Rough figures, taken from calculations and perturbed at random.

For a system consisting of bilayer Nb2PdTe6 (remark: this method failed a lab check: work of separation), the approximate r2SCAN+rVV10 work of separation is about 0.14 J/m².
Result for a zirconium–oxygen divacancy in baddeleyite (ZrO<sub>2</sub>) (remark: the host may rearrange around v_O–v_Zr(+1); the host may rearrange around v_O–v_Zr(0)), approximate hybrid DFT (HSE06) level, transition level above valence band (+1/0): about 1.9 eV.
Here the valence offset (film less substrate) for P42/nmc HfO2(001) on Fdd2 Ag2O3(010) is given by approximate r2SCAN+rVV10 with HSE06 band edges as about -0.96 eV.
Result for La in Pd at 800 K, approximate DFT (r2SCAN) level, segregation energy at the deepest site: about -1.31 eV.
Entry for interstitial Ar (Ar<sub>i</sub>) diffusion in bixbyite In<sub>2</sub>O<sub>3</sub> (Ia-3, q = 0): approximate DFT (r2SCAN) migration barrier (in all three dimensions) = 2.45 eV.
Next is interstitial In (In<sub>i</sub>) diffusion in bixbyite Sc<sub>2</sub>O<sub>3</sub> (Ia-3, q = +1), where approximate DFT (r2SCAN) puts the migration barrier (in all three dimensions) at 1.49 eV.
Note on CdTe/Cd0.375Mg0.625Te on CdTe(001): hole barrier from the first layer into the second with approximate HSE06 + spin-orbit coupling is 0.58 eV.
In the case of In0.5Al0.1875Ga0.3125As/Al0.125Ga0.875As0.6875Sb0.3125 on In0.5Ga0.5As(001), the electron barrier from the first layer into the second from approximate HSE06 + spin-orbit coupling is 0.23 eV.
The table lists the approximate r2SCAN+rVV10 with HSE06 band edges valence offset (film less substrate) for AlInN<sub>2</sub>(100) [wurtzite (11-20)] deposited on Li<sub>2</sub>Te(111) as about -0.15 eV.
Note that the approximate r2SCAN+rVV10 with HSE06 band edges valence offset (film less substrate) for P-4m2 InGaSb2(100) [zincblende (110)] on Fm-3m SnTe(110) is -0.27 eV.
The approximate hybrid DFT (HSE06) metastable transition level above valence band (+2/+1) for As on Te's site next to a vacancy of Cd in zinc-blende CdTe (F-43m) (remark: As_Te–v_Cd(+2) can rearrange into a lower defect; As_Te–v_Cd can rearrange into a lower defect) is 1.12 eV.
For Al0.125Ga0.875As/AlAs0.8125P0.1875 on GaAs(001), the electron barrier from the first layer into the second expected from approximate HSE06 + spin-orbit coupling is -0.3 eV.
